Surrogate-model predictions

zinc-blende gallium arsenide, interstitial H neighboring Y replacing Ga (H_i–Y_Ga) / ML-HSE06 hybrid DFT / Eb (> 0 is attractive) for neutral defects 0.3 eV